## CuHg2GaS4 [Pmn21], Ga on Hg's site
ML-hybrid DFT (HSE06) results
remark: further charges may be stable
Ec − ε(+/0): 0.0 eV

## CsMnIrH₆ [P2₁2₁2₁], substitutional N on the H site
ML-r2SCAN with HSE06 band edges results
remark: further charges may be stable
Ec − ε(+/0): 2.8 eV

## Sr₄RhSbO₈ [Cmmm], substitutional Li on the Sr site
ML-hybrid DFT (HSE06) results
remark: further charges may be stable
Ec − ε(+/0): 2.9 eV

## K₄RhIr₃S₈ [R-3m], substitutional F on the S site
ML-hybrid DFT (HSE06) results
remark: further charges may be stable
Ec − ε(+/0): 1.0 eV

## neodymium monoantimonide [F-43m], Sb-on-Nd antisite
ML-DD-RSH-CAM results
remark: further charges may be stable; 4f levels left out
Ec − ε(+/0): 0.7 eV

## LaTaO4 [I41/a], F on O's site
ML-hybrid DFT (HSE06) results
remark: further charges may be stable
Ec − ε(+/0): 1.4 eV

## CuHgSeCl [Pmma], H at an interstitial site
ML-hybrid DFT (HSE06) results
remark: further charges may be stable
Ec − ε(+/0): 1.2 eV

## Ca₃HfZr₂N₆ [C2/m], substitutional Nb on the Hf site
ML-r2SCAN with HSE06 band edges results
remark: further charges may be stable
Ec − ε(+/0): 0.0 eV